Estimates, from a fitted model

Columns: ML-estimated electron effective mass [m₀]; ML-estimated enthalpy of formation ΔH_f [eV/atom]; ML-estimated thermal conductivity k [W/(m K)]; ML-estimated incompressibility [gigapascals]
cadmium silicide (Cd2Si) [Fm-3m]: 0.162 0.03 10 63
rubidium indium oxide (RbIn5O8): 0.227 -1.91 5.8 139
ruthenium bromide (RuBr2): 1.12 -0.47 4.8 23.0
Ba0.0725In1.1Sn0.45Cd1.3775O4: 0.209 -1.73 3.4 157
lithium yttrium sulfide (LiYS2): 0.55 -2.12 3.3 50.0
KCu5Cl11: 7.9 -0.92 1.1 19.2
indium aluminum selenide (In0.96Al0.04Se): 0.125 -0.62 4.6 31.9
InP0.5Sb0.5: 0.0380 -0.23 7.1 58
barium titanium tin sulfide (Ba2TiSnS6): 0.444 -1.62 0.49 54
cadmium magnesium oxide (Cd0.2Mg0.8O) [F-43m]: 0.380 -2.70 9 152
lead barium oxide (Pb0.95Ba0.05O1.968) [P4_2/mnm]: 0.151 -1.02 9 140
cesium chromium telluride (CsCrTe2) [P-3m1]: 0.498 -0.76 1.2 31.8
NaZn6Si2Sb7: 0.233 -0.14 1.9 47.5
LiZnCr2InSe6: 0.55 -0.81 1.3 52
calcium scandium niobium oxide (Ca4ScNbO8) [Cmmm]: 1.34 -3.41 2.3 128
scandium silver selenide (ScAgSe2): 0.82 -1.24 1.1 61
Cd1.45Al0.55In0.55Pt0.45O4: 0.279 -1.74 2.8 174
AgEr5S8: 0.67 -2.05 1.7 78
zinc tungsten oxide (Zn2WO4): 1.79 -1.88 3.5 122
K2HIBr2: 0.344 -1.40 0.65 13.7
Lu2As3Cl15: 2.06 -1.43 0.78 11.1
FeSe1.2Cu0.8: 2.35 -0.29 2.6 55
Na9Al3GeSe10: 0.87 -1.18 0.79 25.2
rubidium zinc phosphide (Rb2Zn5P4): 0.288 -0.48 2.1 44.3